ML estimates for materials that may not exist (not first-principles results).

| Crystal | Functional | Remark | Mass density (ρ) [g/cm³] |
|---|---|---|---|
| Si22.48Sr13.18Li2.33P0.78O61.24 glass | ML-r2SCAN+rVV10 | a learned potential made the glass | 3.2 |